Calculated results with some random noise added

hafnium oxide (HfO₂) (Pca2₁), substitutional carbon impurity at the oxygen site adjacent to a substitutional silicon impurity at the hafnium site (CO–SiHf) by approximate DFT-HSE06 → binding energy (positive if they attract) (C_O(+1) + Si_Hf(0) → C_O–Si_Hf(+1)) 2.67 eV
beta-silicon nitride, substitutional boron impurity at the silicon site adjacent to a silicon-on-nitrogen antisite defect (BSi–SiN) by approximate DFT-HSE06 (remark: B_Si–Si_N can rearrange into a lower defect) → binding energy (positive if they attract) (B_Si(0) + Si_N(+1) → B_Si–Si_N(+1)) 2.46 eV
monoclinic zirconia (P2₁/c), substitutional calcium impurity at the zirconium site adjacent to a substitutional nitrogen impurity at the oxygen site (CaZr–NO) by approximate DFT-HSE06 → binding energy (positive if they attract) (Fermi level at mid-gap) -0.49 eV
β-gallium oxide (C2/m), substitutional fluorine impurity at the oxygen site adjacent to a substitutional sulfur impurity at the oxygen site (FO–SO) by approximate DFT-HSE06 (remark: the host may rearrange around F_O–S_O(+5); F_O–S_O(+5) may not be converged; S_O(+4) may not be converged; the host may rearrange around S_O(+4)) → binding energy (positive if they attract) (F_O(+1) + S_O(+4) → F_O–S_O(+5)) -0.87 eV